compound & symmetry & method & result \\
\hline
tetragonal Sn$_{2}$BiTe & #141 & ML-HSE & predicted bandgap 0.00 eV \\
monoclinic PuNiGa & #10 & ML-r²SCAN & shear modulus G 41.1 GPa \\